ML-r2SCAN+rVV10 predicts that a (100)-oriented surface of Na₂GeS₃ (space group Cmc2₁) has an ionization potential (IP) of 5.31 eV.